Machine-learning estimates for real and hypothetical materials (not calculations):

We ran ML-r²SCAN on LaGd$_{3}$S$_{6}$ in #12 (at 300 K) and found that its median mean free path of heat-carrying phonons is 47 nm.

When orthorhombic LuCrO$_{3}$ (at 300 K) is calculated with ML-r2SCAN+U, the median mean free path of heat-carrying phonons is 82 nm.